Rough figures, taken from calculations and perturbed at random

According to approximate HSE06, a nearest-neighbor Ge<sub>Al</sub>–Ti<sub>Al</sub> pair in α-aluminium oxide (remark: some electrons of Ge_Al(-3) may be the host's own) has a pairing energy ((Ge<sub>Al</sub>–Ti<sub>Al</sub>)<sup>4-</sup> formed from Ge<sub>Al</sub><sup>3-</sup> + Ti<sub>Al</sub><sup>-</sup>, positive = bound) of -0.54 eV.
At the approximate HSE06 level, F on O's site next to Y on Hf's site in HfO2 (Pca21) shows a pairing energy (Fermi energy at mid-gap, positive = bound) of 0.08 eV.
According to approximate HSE06, Hf migration by the interstitial mechanism in AlN (P63mc) (wurtzite, charge +2) has a migration energy in the (0 0 1) plane of 2.65 eV.
According to approximate HSE06, a nearest-neighbor Al<sub>Si</sub>–C<sub>i</sub> pair in 4H-silicon carbide has a pairing energy ((Al<sub>Si</sub>–C<sub>i</sub>)<sup>-</sup> formed from Al<sub>Si</sub><sup>-</sup> + C<sub>i</sub><sup>0</sup>, positive = bound) of 0.54 eV.